At the ML-r²SCAN level, a Nb3In contact on 4H-SiC(000-1) shows an interfacial energy per unit area (γ_int) of 1.21 J/m².
At the ML-r²SCAN level, a potassium contact on cadmium sulfide (10-10) shows an interfacial energy per unit area (γ_int) of -2.00 J/m².
According to ML-r²SCAN, a ScPd3 contact on SiGe(110) has an interfacial energy per unit area (γ_int) of 0.08 J/m².
At the ML-r²SCAN level, a CaAl2 contact on c-BN(001) shows an interfacial energy per unit area (γ_int) of 3.10 J/m².
At the ML-r²SCAN level, a nickel diarsenide contact on silicon(110) shows an interfacial energy per unit area (γ_int) of 0.73 J/m².
At the ML-r²SCAN level, a Ta2AlC contact on SiGe(001) shows an interfacial energy per unit area (γ_int) of 0.84 J/m².
At the ML-r²SCAN level, a TiZn2 contact on boron phosphide (001) shows an interfacial energy per unit area (γ_int) of 1.01 J/m².
According to ML-r²SCAN, a Hf5Ge3 contact on In2AsP(110) has an interfacial energy per unit area (γ_int) of 0.19 J/m².
According to ML-r²SCAN, a NbPt2 contact on β-Ga2O3(010) has an interfacial energy per unit area (γ_int) of 1.58 J/m².
At the ML-r²SCAN level, an Er5Ga3 contact on AlGaN2(0001) shows an interfacial energy per unit area (γ_int) of -0.18 J/m².
According to ML-r²SCAN, a ScGa2 contact on zinc selenide (001) has an interfacial energy per unit area (γ_int) of -0.11 J/m².
At the ML-r²SCAN level, a MoRh3 contact on gallium nitride (10-10) shows an interfacial energy per unit area (γ_int) of 2.08 J/m².
According to ML-r²SCAN, a Hf5Si3 contact on silicon(001), with Mo segregated at the interface has an interfacial energy per unit area (γ_int) of 0.85 J/m².
At the ML-r²SCAN level, a calcium disilicide contact on aluminum arsenide (110) shows an interfacial energy per unit area (γ_int) of -0.15 J/m².
At the ML-r²SCAN level, Ti3SiC2 on AlSb(001) shows an interfacial energy per unit area (γ_int) of -0.15 J/m².
According to ML-r²SCAN, a Rh2Ge contact on F-terminated diamond(111) has an interfacial energy per unit area (γ_int) of -4.04 J/m².